Rough figures, taken from calculations and perturbed at random

bixbyite In2O3 (space group Ia-3), Zr on In's site next to interstitial O; approximate HSE06; +1/-1 level relative to the VBM 2.21 eV
wurtzite GaN, Sc_Ga-V_Ga pair; approximate HSE06 (remark: Sc_Ga–v_Ga can rearrange into a lower defect); ε(-1/-2) referenced to the valence band edge 1.49 eV
monoclinic HfO2, Mg_Hf-Sn_Hf pair; approximate HSE06 (remark: the host may rearrange around Mg_Hf–Sn_Hf(+1); a lower state of Mg_Hf–Sn_Hf(+1) may be missing); thermodynamic +1/0 level above the valence band 0.89 eV
4H-SiC (space group P63mc), Ti on Si's site next to interstitial F; approximate HSE06; (+1/-1) level measured from the valence band maximum 1.05 eV
wurtzite AlN (space group P63mc), zinc on the aluminum site beside a magnesium atom occupying an aluminum site; approximate HSE06; transition level for -1/-2 relative to the VBM 1.78 eV
InGaZnO4 (space group P2/m), N substituting for O as a nearest neighbour of a vacancy left by a missing In atom, an ordered alloy; approximate HSE06; E(0/-3) − E_VBM 2.34 eV
monoclinic ZrO2 (space group P21/c), lanthanum atom occupying a zirconium site; approximate HSE06 (remark: the host may rearrange around La_Zr(+1); the host may rearrange around La_Zr(+2)); +2/+1 charge-state transition energy above the VBM 0.67 eV